Properties predicted by machine learning for known or invented materials (not calculations)

Within ML-DFT (r2SCAN), NaCs₂Si₆N₉ (C222₁) is found to have an elastic constant (C33) of 321 GPa.
In₂Pd₂Th (I4/mmm) was studied in ML-DFT (r2SCAN), where its elastic constant (C33) equals 142 GPa.
Within ML-DFT (r2SCAN), AuSn₃Mg₂As₄ (P4̄m2) is found to have an elastic constant (C33) of 82 GPa.
Within ML-DFT (r2SCAN), Ga₃InPd (P2₁/m) is found to have an elastic constant (C33) of 107 GPa.
Within ML-DFT (r2SCAN), Cu₂Ti₃Ge₄ (C2/m) is found to have an elastic constant (C33) of 238 GPa.
Within ML-DFT (r2SCAN), AlCsSi₃O₈ (P1̄) is found to have an elastic constant (C33) of 89 GPa.
Au₂AgY₈ (C2/m) was studied in ML-DFT (r2SCAN), where its elastic constant (C33) equals 88 GPa.
GaCuCa₂ (R3) was studied in ML-r2SCAN+rVV10, where its elastic constant (C33) equals 53 GPa.
Within ML-DFT (r2SCAN), AlAg₂Co₂Ti₂Mg (P4̄m2) is found to have an elastic constant (C33) of 159 GPa.
Within ML-r2SCAN+rVV10, Ca₆Li₃Sb₃N₂ (P3̄1m) is found to have an elastic constant (C33) of 101 GPa.
La4ZnIn3 (P4/mmm) was studied in ML-DFT (r2SCAN), where its elastic constant (C33) equals 62 GPa.
Cr₂NiSe₄ (C2/m) was studied in ML-DFT (r2SCAN), where its elastic constant (C33) equals 130 GPa.
Sm2W2O7 (I41/a) was studied in ML-r2SCAN+U, where its elastic constant (C33) equals 315 GPa.
Ni₂AgCa₃ (Cmmm) was studied in ML-DFT (r2SCAN), where its elastic constant (C33) equals 75 GPa.
Within ML-DFT (r2SCAN), BiNi₂La₅ (I4/mcm) is found to have an elastic constant (C33) of 56 GPa.
Mn₂Gd₂BaO₇ (I4/mmm) was studied in ML-r2SCAN+U, where its elastic constant (C33) equals 244 GPa.
AcBr₃ (actinium bromide) (P6₃/m) was studied in ML-r2SCAN+rVV10, where its elastic constant (C33) equals 65 GPa.
Within ML-DFT (r2SCAN), Mo₃W₂Tc₃ (P4mm) is found to have an elastic constant (C33) of 483 GPa.
Within ML-r2SCAN+rVV10, La₁₁Sb₅P₃ (I4̄) is found to have an elastic constant (C33) of 112 GPa.
SrSb₂F₁₂ (C2) was studied in ML-r2SCAN+rVV10, where its elastic constant (C33) equals 36 GPa.
Within ML-DFT (r2SCAN), Ir₃MoSn₃CaO₁₆ (P1̄) is found to have an elastic constant (C33) of 337 GPa.
ScZr2Ru4Ge (P-1) was studied in ML-DFT (r2SCAN), where its elastic constant (C33) equals 305 GPa.
CoCrGd₆O₁₂ (Cmc2₁) was studied in ML-r2SCAN+U, where its elastic constant (C33) equals 264 GPa.
PtNi₃Y₂As₄ (P4̄m2) was studied in ML-DFT (r2SCAN), where its elastic constant (C33) equals 196 GPa.